crystal & symmetry & case & functional & remark & result \\
\hline
LiTi & #216 & - & ML-hybrid DFT (HSE06) & - & ΔEf 0.25 eV atom⁻¹ \\
P-62m TaN(11-20) on Pa-3 FeS2(100) & - & - & ML-r2SCAN+rVV10 with HSE06 band edges & this method failed a lab check & n-type barrier height 0.70 eV \\
crystalline NbZrC2 deposited on a-Al2O3, with 2 interfacial O atoms per nm² & - & - & ML-DFT (r2SCAN) & a learned potential made the glass & unrelaxed work of separation 2.76 J m-2 \\
V2WTe4S2 & P3m1 & - & ML-r2SCAN+rVV10 & - & predicted band gap Eg 0.00 eV \\
CsInH4 & #141 & - & ML-DFT (r2SCAN) & - & electron band mass 0.64 m_e \\
LuMgZrTaN3 & #25 & - & ML-DFT (r2SCAN) & - & B0 199 GPa \\
amorphous tin indium silicon oxide (Sn0.53In0.35Si0.12O1.825) & - & - & ML-DFT (r2SCAN) & a learned potential made the glass & εs 13.9 \\
LaGa3Ag7Ir2 & #26 & - & ML-DFT (r2SCAN) & - & Drude plasma energy ħΩ_p 3.54 eV \\
amorphous Te-Ge-Se (18 at.% Ge and 5 at.% Se, balance Te) & - & - & ML-r2SCAN+rVV10 & a learned potential made the glass & formation energy 0.07 eV atom⁻¹ \\
BaBiAgTe3 & #63 & (0 2 3)-oriented surface, from the bulk band edges & ML-hybrid DFT (HSE06) & - & ionization energy 4.97 eV \\
Mg15WSi16O48 & Cm & - & ML-hybrid DFT (HSE06) & - & predicted band gap Eg 2.52 eV \\
PmTlWO6 & #136 & at 300 K & ML-DFT (r2SCAN) & - & lattice thermal conductivity without isotope scattering 4.0 W m⁻¹ K⁻¹ \\
calcium sulfide & #225 & (2 1 0)-oriented surface, from the bulk band edges & ML-hybrid DFT (HSE06) & - & ionization energy 5.45 eV \\
Ba4MgHgSb4O16 & #12 & - & ML-DFT (r2SCAN) & - & predicted band gap Eg 1.88 eV \\
amorphous IGTO (In:Ga:Sn = 54:35:11) & - & - & ML-r2SCAN+rVV10 & a learned potential made the glass & formation energy -1.85 eV atom⁻¹ \\
amorphous Si-Al-B-O (cation ratio Si:Al:B = 79:14:7) & - & - & ML-r2SCAN with HSE06's shift & a learned potential made the glass; this method failed a lab check & predicted Tauc gap 7.36 eV \\
Rb4ZnAu & #97 & (1 1 2)-oriented surface & ML-DFT-PBEsol & - & E_vac − EF 2.00 eV \\
YSb/Si(110) metal-semiconductor junction, with Cl segregation & - & - & ML-DFT (r2SCAN) & - & interface energy per unit area 0.48 J m-2 \\
Sc3In/InGaP2(110) metal-semiconductor junction & - & - & ML-DFT (r2SCAN) & - & interface energy per unit area -1.76 J m-2 \\
amorphous Ge46As20Te34 & - & - & ML-r2SCAN+rVV10 & a learned potential made the glass & density ρ 5.35 g/cc \\
Ba9Sr2Ca & #123 & - & ML-HSEsol & - & predicted band gap Eg 0.00 eV \\
cubic Fe(110) on a cubic Ag2O(100) substrate & - & - & ML-r2SCAN+rVV10 & this method failed a lab check & ideal work of separation (W_sep) 3.67 J m-2 \\
orthorhombic Zn2SnO4(100) [spinel (110)]/hexagonal AlN(11-20) heterointerface & - & - & ML-r2SCAN+rVV10 with HSE06 band edges & - & VBO (Zn2SnO4 − AlN) -0.34 eV \\
MgTiInAg4 & P321 & - & ML-DFT (r2SCAN) & - & predicted band gap Eg 0.00 eV \\